{"formula": "CaPdGa₁₁", "sg": "C2/m", "case": "neutral Ca monovacancy (V_{Ca}), Ca-rich growth conditions", "xc": "ML-r2SCAN", "defect formation energy [eV]": 2.24}
{"formula": "MgS₂", "sg": "Pnma", "case": "neutral S monovacancy (V_{S}), S-rich growth conditions", "xc": "ML-r2SCAN+U", "defect formation energy [eV]": 0.49}
{"formula": "GeNb3Se6", "sg": "P63/mcm", "case": "neutral Nb vacancy, Nb-rich", "xc": "ML-r2SCAN", "defect formation energy [eV]": 3.89}
{"formula": "Zr₁₆O₇N₁₇", "sg": "P1", "case": "neutral N monovacancy (V_{N}), N-rich growth conditions", "xc": "ML-r2SCAN", "defect formation energy [eV]": 0.78}
{"formula": "ZnIn₂S₄", "sg": "I-4", "case": "neutral S monovacancy (V_{S}), S-rich growth conditions", "xc": "ML-r2SCAN+rVV10", "defect formation energy [eV]": 2.33}
{"formula": "Ag₂BeSnSe₄", "sg": "I-42m", "case": "neutral Se monovacancy (V_{Se}), Se-rich growth conditions", "xc": "ML-r2SCAN+rVV10", "defect formation energy [eV]": 1.43}
{"formula": "NdAg₃Te₃", "sg": "R-3", "case": "neutral Te monovacancy (V_{Te}), Te-rich growth conditions", "xc": "ML-HSE06+D3", "defect formation energy [eV]": 2.26}
{"formula": "PbLaCo2O6", "sg": "P4/mmm", "case": "neutral Pb vacancy, Pb-rich", "xc": "ML-r2SCAN+U", "defect formation energy [eV]": 4.19}
{"formula": "Bi₂O₂Se", "sg": "Pnnm", "case": "neutral Se monovacancy (V_{Se}), Se-rich growth conditions", "xc": "ML-r2SCAN", "defect formation energy [eV]": 2.16}
{"formula": "YFeWO₆", "sg": "Pna2₁", "case": "neutral Y monovacancy (V_{Y}), Y-rich growth conditions", "xc": "ML-r2SCAN", "defect formation energy [eV]": 13.25}
{"formula": "SnNi₅", "sg": "P6/mmm", "case": "neutral Sn monovacancy (V_{Sn}), Sn-rich growth conditions", "xc": "ML-r2SCAN", "defect formation energy [eV]": 2.87}
{"formula": "Ti₅GaSb₃", "sg": "P6₃/mcm", "case": "neutral Sb monovacancy (V_{Sb}), Sb-rich growth conditions", "xc": "ML-r2SCAN", "defect formation energy [eV]": 3.32}
{"formula": "CsDySiO₄", "sg": "Pnma", "case": "neutral O monovacancy (V_{O}), O-rich growth conditions", "xc": "ML-r2SCAN", "defect formation energy [eV]": 6.11}
{"formula": "Li₃Mg₂NbO₆", "sg": "Fddd", "case": "neutral Mg monovacancy (V_{Mg}), Mg-rich growth conditions", "xc": "ML-r2SCAN", "defect formation energy [eV]": 9.27}
{"formula": "Cs4TaNb3O12", "sg": "R3", "case": "neutral O vacancy, O-rich", "xc": "ML-r2SCAN", "defect formation energy [eV]": 5.72}
{"formula": "CaSi₂O₅", "sg": "Pbam", "case": "neutral O monovacancy (V_{O}), O-rich growth conditions", "xc": "ML-r2SCAN", "defect formation energy [eV]": 6.28}